Surrogate-model predictions

At the ML-predicted r²SCAN+rVV10 level, the VTc(100)/SiSe2(010) interface (remark: this method failed a lab check: work of separation) shows a work of separation (WoS) of 2.41 J/m². At the ML-predicted r²SCAN+rVV10 level, Pm-3m LaMg(110) on P63/mmc PdTe(10-11) shows a work of separation (WoS) of 2.34 J/m².